Surrogate-model predictions

ML-estimated r²SCAN+rVV10 run on Pnma HfSi(110) on P-62m TaN(10-11) finished: ideal work of separation = 3.08 J m-2